Properties predicted by machine learning

ML-DFT-r2SCAN gives the NiSb–Ge(111) interface an interface energy of 0.6 J/m².
ML-r2SCAN with HSE06 band edges gives PtZn on ZnSe(001) (remark: this method failed a lab check) an electron barrier of 1.1 eV.
ML-r2SCAN+rVV10 predicts that the CaTe(210) surface (Fm-3m) (from the bulk band edges) has an ionization potential of 4.8 eV.
ML-DFT-r2SCAN predicts that P7V4 (P-4m2) has a formation energy of -0.6 eV per atom.